Calculated results with some random noise added

monoclinic ZrO2, complex of Nb in place of one Zr atom and an O vacancy; approximate HSE06; binding energy (positive if they attract) (Nb_Zr(0) + v_O(+1) → Nb_Zr–v_O(+1)) 0.69 eV
ZB InP, C_P-V_In pair; approximate HSE06 (remark: C_P–v_In can rearrange into a lower defect; v_In can rearrange into a lower defect); binding energy with the Fermi level at the conduction band's bottom -0.92 eV